## CaTa$_{2}$F$_{12}$ [R$\bar{3}$], at a temperature of 300 K
ML-r2SCAN+rVV10 results
lattice thermal conductivity: 0.76 W/(m K)

## orthorhombic CrMnDySr3O8 [Amm2], evaluated at temperature T = 300 K
ML-r2SCAN+U results
lattice thermal conductivity: 5.7 W/(m K)

## MgAl$_{2}$Se$_{2}$S$_{2}$ [R$\bar{3}$m], at a temperature of 300 K
ML-r2SCAN+rVV10 results
lattice thermal conductivity: 15.4 W/(m K)

## triclinic SmLa2Sr2RbSe7 [P-1], evaluated at temperature T = 300 K
ML-r2SCAN+rVV10 results
lattice thermal conductivity: 1.98 W/(m K)

## Li$_{2}$CuNbS$_{4}$ [I$\bar{4}$], at a temperature of 300 K
ML-DFT (r2SCAN) results
lattice thermal conductivity: 3.61 W/(m K)

## CaMgO2 [P63/mcm], at 300 K
ML-r2SCAN+U results
lattice thermal conductivity: 13.2 W/(m K)

## GeNi$_{2}$ThO$_{6}$ [R3], at a temperature of 300 K
ML-r2SCAN+U results
lattice thermal conductivity: 6.2 W/(m K)

## Na3BrCl2F18 [C2/m], at 300 K
ML-DFT (r2SCAN) results
lattice thermal conductivity: 0.95 W/(m K)

## SrCa3Mg8As8 [I23], at 300 K
ML-DFT (r2SCAN) results
lattice thermal conductivity: 1.72 W/(m K)

## Mg$_{15}$Zn$_{4}$Cu$_{5}$O$_{24}$ [P$\bar{1}$], at a temperature of 300 K
ML-DFT (r2SCAN) results
lattice thermal conductivity: 9.9 W/(m K)

## Ca5NbN5 [Pbcm], at 300 K
ML-DFT (r2SCAN) results
lattice thermal conductivity: 4.1 W/(m K)

## Ba2WS16O2 [C2/m], at 300 K
ML-r2SCAN+rVV10 results
lattice thermal conductivity: 0.67 W/(m K)